Surrogate-model predictions

compound	method	remark	result
tetragonal AlGaAs2(100) [zincblende (110)] grown on orthorhombic Sr2SnS4(010)	ML-r²SCAN+rVV10	-	ideal work of separation (W_sep) 0.93 J m⁻²
tetragonal CoPt(001) grown on cubic PdCu3(111)	ML-r²SCAN+rVV10	-	ideal work of separation (W_sep) 3.59 J m⁻²
Pm-3m YPt3(110) on Fm-3m Ir(100)	ML-r²SCAN+rVV10	-	ideal work of separation (W_sep) 4.51 J m⁻²
orthorhombic TaNi3(001) grown on cubic BaF2(111)	ML-r²SCAN+rVV10	this method failed a lab check: work of separation	ideal work of separation (W_sep) 0.7 J m⁻²
LaScO3(010) (orthorhombic perovskite structure) with a La(111) overlayer	ML-r²SCAN+rVV10	this method failed a lab check: a work of adhesion's change between two substrates	separation work 2.07 J m⁻²
B2 TiTc(111) grown on cubic GaP(111)B	ML-r²SCAN+rVV10	this method failed a lab check: work of separation	ideal work of separation (W_sep) 4.26 J m⁻²
I-42m Cu2CdGeSe4(001) on P4/nmm LiOH(001)	ML-r²SCAN+rVV10	-	ideal work of separation (W_sep) 0.24 J m⁻²
HfO2(110) (polar orthorhombic hafnia structure) with a Tl(0001) overlayer	ML-r²SCAN+rVV10	this method failed a lab check: a work of adhesion's change between two substrates	separation work 0.77 J m⁻²
cubic AgBr(100) grown on cubic CdS(110)	ML-r²SCAN+rVV10	-	ideal work of separation (W_sep) 0.65 J m⁻²
α-Ta(100) grown on FeB-type ZrGe(110)	ML-r²SCAN+rVV10	-	ideal work of separation (W_sep) 3.47 J m⁻²
TiSi2(010) [Cmcm] grown on tetragonal Hf3Si2(100)	ML-r²SCAN+rVV10	-	ideal work of separation (W_sep) 4.26 J m⁻²
face-centered cubic Ag(110) grown on orthorhombic Sr2Ge(010)	ML-r²SCAN+rVV10	this method failed a lab check: work of separation	ideal work of separation (W_sep) 1.7 J m⁻²
hexagonal Tm(0001) grown on cubic Li3Sb(111)	ML-r²SCAN+rVV10	this method failed a lab check: work of separation	ideal work of separation (W_sep) 1.27 J m⁻²
Pnma NiSi(111) on Fm-3m VH2(110)	ML-r²SCAN+rVV10	-	ideal work of separation (W_sep) 2.89 J m⁻²
tetragonal Sn(100) grown on tetragonal BaO2(001)	ML-r²SCAN+rVV10	this method failed a lab check: work of separation	ideal work of separation (W_sep) 0.47 J m⁻²
NbC(001) (rock salt structure) with a Tl(0001) overlayer	ML-r²SCAN+rVV10	this method has passed no lab check, and failed one on pairs that react	separation work 0.96 J m⁻²
Pm-3m SrTl(110) on I4/mmm MoSi2(101)	ML-r²SCAN+rVV10	-	ideal work of separation (W_sep) 1.99 J m⁻²
cubic BaZrO3(100) grown on tetragonal Ba3TiS5(001)	ML-r²SCAN+rVV10	-	ideal work of separation (W_sep) 0.95 J m⁻²
cubic ZrIr3(100) grown on hexagonal Zn(0001)	ML-r²SCAN+rVV10	-	ideal work of separation (W_sep) 3.85 J m⁻²
orthorhombic PtGe2(010) grown on α2-Ti3Al(0001)	ML-r²SCAN+rVV10	-	ideal work of separation (W_sep) 3.21 J m⁻²
hexagonal Co(10-10) grown on cubic NaCl(100)	ML-r²SCAN+rVV10	this method failed a lab check: work of separation	ideal work of separation (W_sep) 0.84 J m⁻²
rhombohedral MgPSe3(0001) grown on cubic Ag2O(100)	ML-r²SCAN+rVV10	-	ideal work of separation (W_sep) 0.68 J m⁻²
face-centered cubic Ag(110) grown on δ-Ni2Si(001)	ML-r²SCAN+rVV10	-	ideal work of separation (W_sep) 2.61 J m⁻²
cubic MgPd(110) grown on cubic LuRh2(110)	ML-r²SCAN+rVV10	-	ideal work of separation (W_sep) 2.98 J m⁻²
cubic LaNi2(110) grown on cubic BaF2(110)	ML-r²SCAN+rVV10	this method failed a lab check: work of separation	ideal work of separation (W_sep) 0.96 J m⁻²
Fm-3m Ag(110) on Fm-3m YN(100)	ML-r²SCAN+rVV10	this method failed a lab check: work of separation	ideal work of separation (W_sep) 1.1 J m⁻²
monoclinic PbTi3O7(001) grown on rhombohedral MgAl2Se4(0001)	ML-r²SCAN+rVV10	-	ideal work of separation (W_sep) 0.4 J m⁻²
cubic YZn(100) grown on scheelite-type SrZnF4(001)	ML-r²SCAN+rVV10	this method failed a lab check: work of separation	ideal work of separation (W_sep) 1.7 J m⁻²
cubic HoTl(110) grown on hexagonal Mg(10-10)	ML-r²SCAN+rVV10	-	ideal work of separation (W_sep) 1.57 J m⁻²
Pm-3m RuAl(100) on I4/mmm La2O2Te(101)	ML-r²SCAN+rVV10	this method failed a lab check: work of separation	ideal work of separation (W_sep) 1.67 J m⁻²
Mo(110) on Ta2B(101) (CuAl2 structure)	ML-r²SCAN+rVV10	this method has passed no lab check, and failed one on pairs that react	separation work 4.92 J m⁻²
P4/mmm Ba2Nb5O9(001) on Fm-3m Au(110)	ML-r²SCAN+rVV10	-	ideal work of separation (W_sep) 1.61 J m⁻²